crystal  space group  case  theory  result
MgZnBeO₃  P2₁, No. 4  -  ML-DFT (r2SCAN)  mass density 4.14 g cm⁻³
Ni₂InTaO₆  R3, No. 146  -  ML-r²SCAN+U  estimated volume deformation potential of the band gap a_V -1.09 eV
Ag5In  C2/m  -  ML-DFT (r2SCAN)  min. plasma freq. 7.79 eV
Rb₄SiO₅  C2/m, No. 12  -  ML-r²SCAN shifted to the HSE06 gap  photon energy at which the direct absorption coefficient reaches 10 μm⁻¹ 6.32 eV
Si2RhAu  Cmmm  -  ML-DFT (r2SCAN)  g(E_F) 0.247 per eV per atom
Sr₂AgIrO₆  Fm-3m, No. 225  -  ML-DFT (r2SCAN)  reflectance (λ = 633 nm) 31.1 %
CoC₆N₉  Cmcm, No. 63  (010)-oriented surface  ML-DFT (r2SCAN)  azimuthally averaged tensile surface stress 0.02 N/m
CoAlCr₂O₆  R3, No. 146  for T = 300 K  ML-r²SCAN+U  coherence contribution to lattice thermal conductivity in percent 0.5